C4 Hf1 Nb3 [P-3m1], (0001) facet by ML-GGA-PBEsol => work function Φ 3.92 eV